Surrogate-model predictions for known or invented materials (not calculations)

ML-r²SCAN predicts that CuCaSiTe3 (Pbam) (at 300 K) has a phononic thermal diffusivity of 0.5 mm²/s. ML-r²SCAN predicts that TiAg4S4 (I-42m) (at 300 K) has a phononic thermal diffusivity of 0.29 mm²/s. ML-r²SCAN predicts that RbInSe2O8 (R-3) (at 300 K) has a phononic thermal diffusivity of 0.6 mm²/s. ML-r2SCAN+rVV10 predicts that MnCd3Hg8Te12 (P1) (at 300 K) has a phononic thermal diffusivity of 0.4 mm²/s. ML-r²SCAN predicts that MgCaPF (P4/nmm) (at 300 K) has a phononic thermal diffusivity of 2.5 mm²/s. ML-r²SCAN gives DySbO4 (C2/c) (at 300 K) a phononic thermal diffusivity of 2.6 mm²/s. ML-r2SCAN+U gives Ti6Y4CaO19 (P-1) (at 300 K) a phononic thermal diffusivity of 0.9 mm²/s. ML-r2SCAN+U predicts that K2FeU3O11 (P1) (at 300 K) has a phononic thermal diffusivity of 0.8 mm²/s. ML-r2SCAN+U gives GaRuO4 (I41/amd) (at 300 K) a phononic thermal diffusivity of 5 mm²/s. ML-r2SCAN+U gives 1:2 ordered perovskite Ta2NiSr3O9 (at 300 K) a phononic thermal diffusivity of 1.4 mm²/s. ML-r2SCAN+U gives Co7O4F13 (Immm) (at 300 K) a phononic thermal diffusivity of 2.1 mm²/s. ML-r2SCAN+rVV10 gives rubidium thioarsenate (I-43m) (at 300 K) a phononic thermal diffusivity of 0.4 mm²/s.